{"compound": "Rh3NiCa2", "space_group": "R-3m", "method": "ML-DFT-r2SCAN", "bulk modulus [GPa]": 128}
{"compound": "S0.65Si0.22Ge0.13 glass", "method": "an ML model of a learned potential", "density [g/cm³]": 1.9}
{"compound": "Ga9Co3Yb2", "space_group": "Cmcm", "system": "(010)-oriented surface", "method": "ML-DFT-r2SCAN", "work function [eV]": 3.8}
{"compound": "non-crystalline Co0.45Ni0.29B0.15Fe0.11", "method": "ML-DFT-r2SCAN", "remark": "a learned potential made the glass", "density [g/cm³]": 8.4}
{"compound": "interface between Fe(110) and SrF2(110)", "method": "ML-r²SCAN+rVV10 with HSE06 band edges", "electron barrier [eV]": 3.2}
{"compound": "MgH2S2NO8", "space_group": "Pm", "method": "ML-DFT-r2SCAN", "remark": "without LO-TO splitting", "top optical phonon [cm⁻¹]": 3697}
{"compound": "NiHf2Ra3O9", "space_group": "C2/m", "system": "evaluated at temperature T = 300 K", "method": "ML-r²SCAN+U", "isotopically pure lattice thermal conductivity [W/(m K)]": 6}
{"compound": "CaFe2P2O8", "space_group": "C2/c", "system": "missing oxygen atom (VO)", "method": "ML-r²SCAN with HSE06 band edges", "remark": "further charges may be stable", "transition level above valence band (+1/0) [eV]": 1.3}
{"compound": "amorphous As18Ga24In58", "method": "ML-r²SCAN with HSE06's shift", "remark": "a learned potential made the glass; this method failed a lab check", "predicted Tauc gap [eV]": 0.6}
{"compound": "In0.3125Ga0.6875As0.75Sb0.25/InxAl1−xAs (x = 0.0625), (001) orientation, at the in-plane lattice constant of InP", "method": "ML-HSE06+SOC", "remark": "this method failed a lab check", "electron barrier from the first layer into the second [eV]": 0.5}
{"compound": "interface between Hf(0001) and Nb2C(01−11)", "method": "ML-r²SCAN+rVV10", "remark": "this method failed a lab check", "work of separation [J/m²]": 4.2}
{"compound": "Na7O6P", "space_group": "P4/mbm", "method": "ML-DFT-r2SCAN", "mean electron mass [electron masses]": 0.5}
{"compound": "VMg2O4Cl", "space_group": "Pbcm", "method": "ML-DFT-HSE06", "electronic permittivity": 3.1}
{"compound": "non-crystalline Zr0.53Si0.24Ta0.23", "method": "ML-DFT-r2SCAN", "remark": "a learned potential made the glass", "density [g/cm³]": 8.1}
{"compound": "interface between Cu(001) and CaCO3(10−14)", "method": "ML-r²SCAN+rVV10 with HSE06 band edges", "electron barrier [eV]": 3.5}
{"compound": "P6/mmm YSi2(10-11) on Pnma LaRhO3(110)", "method": "ML-r²SCAN+rVV10 with HSE06 band edges", "remark": "this method failed a lab check", "electron barrier [eV]": 0.7}